Estimates, from a fitted model

# ML-estimated total thermal conductivity [W/(m K)]; ML-estimated melting point T_m [kelvins]; ML-estimated Debye temperature θ_D [K]
CaCo₂O₁₂Sr₃W₂ (P1) is 2.07, 1900, 408
Ca₀.₉₅Cd₀.₀₅Zn₂Sb₂ (P3̄m1) is 2.19, 1200, 231
Zn₂Sn₀.₅₈Si₀.₄₂ (Fm3̄m) is 22.4, 740, 286
B₃Cu₄ErO₁₀ is 3.11, 1500, 458
Ru₅Si₂W₃ is 11.1, 2200, 386
Ga₂GeSe₆Sr is 0.70, 1100, 220
calcium sulfite is 2.52, 1200, 411
MnS₃Si is 2.89, 1200, 293